Values estimated by a neural network for known or invented materials

Na2TlMg2F7 (space group P-1, triclinic) / ML-DFT (r2SCAN) / heat of formation -3.23 eV/atom
CuSc2O4 (space group P2/c, monoclinic) / ML-DFT (r2SCAN) / heat of formation -2.89 eV/atom
K12Sb3I11Br16F18 (space group P-1, triclinic) / ML-optB86b-vdW / heat of formation -1.56 eV/atom
YSc5N5 (space group Cm, monoclinic) / ML-DFT (r2SCAN) / heat of formation -1.97 eV/atom
MnGaAlTe3Se (space group P1, triclinic) / ML-r2SCAN+rVV10 / heat of formation -0.58 eV/atom
Nb2Pd3Co (space group R-3m, rhombohedral) / ML-DFT (r2SCAN) / heat of formation -0.16 eV/atom
Rb2IrBr4F2 (space group C2/m, monoclinic) / ML-r2SCAN+rVV10 / heat of formation -1.53 eV/atom
Cu16AsBi6ZrFe8S32 (space group I-4, tetragonal) / ML-r2SCANh / heat of formation -0.48 eV/atom
BaSrYWO6 (space group P2, monoclinic) / ML-r2SCAN+U+rVV10 / heat of formation -3.17 eV/atom
Y12Ho4Sb2S11 (space group R-3m, rhombohedral) / ML-DFT (r2SCAN) / heat of formation -1.97 eV/atom
Sc4VIn2Fe5Sn (space group Cm, monoclinic) / ML-DFT (r2SCAN) / heat of formation -0.18 eV/atom
Co2TaAsO6 (space group R-3, rhombohedral) / ML-DFT (r2SCAN) / heat of formation -1.75 eV/atom
Pt2CuAl (space group I4/mmm, tetragonal) / ML-r2SCAN+rVV10 / heat of formation -0.75 eV/atom
Zr3V3Sb2 (space group Pmm2, orthorhombic) / ML-DFT (r2SCAN) / heat of formation -0.42 eV/atom
Ra16V7SiO32 (space group P-1, triclinic) / ML-r2SCAN+U / heat of formation -2.91 eV/atom
Sr4Ag2Zn (space group R-3m, rhombohedral) / ML-DFT (r2SCAN) / heat of formation -0.16 eV/atom